compound & space group & case & functional & remark & result \\
\hline
La$_{3}$TaPd$_{2}$Au & C2/m & - & ML-r2SCAN & - & bulk modulus B$_{0}$ 68 GPa \\
Ac$_{3}$ScP$_{2}$N$_{6}$ & P-3m1 & - & ML-r2SCAN & - & static ε$_{r}$ 25.0 \\
Hf$_{12}$TlInGe$_{4}$C$_{6}$ (11-20) surface & P-6 & - & ML-r2SCAN & - & electron work function 3.56 eV \\
Sn$_{2}$Cu$_{3}$Al & P6$_{3}$/mmc & - & ML-r2SCAN & - & plasma energy 6.73 eV \\
AgMg(110)/TaC(001) (rock salt type) & - & - & ML-r²SCAN+rVV10 & this method failed a lab check & reversible work per unit area to separate the interface into two free surfaces 1.65 J m⁻² \\
Zn$_{3}$P$_{2}$O$_{8}$ & R-3m & Li$_\text{i}$, under the most favorable growth conditions for the defect & ML-r²SCAN with HSE06 band edges & further charges may be stable & formation energy with the Fermi level at midgap 0.83 eV \\
Cd(0001)/Mg$_{2}$SiO$_{4}$(100) (olivine type) & - & - & ML-r²SCAN+rVV10 with HSE06 band edges & - & Schottky barrier to the conduction band 3.17 eV \\
cubic Cu$_{3}$TaSe$_{4}$(110)/trigonal CaCd$_{2}$Sb$_{2}$(0001) heterointerface & - & - & ML-r²SCAN+rVV10 with HSE06 band edges & - & valence band lineup (film measured from the substrate) -1.21 eV \\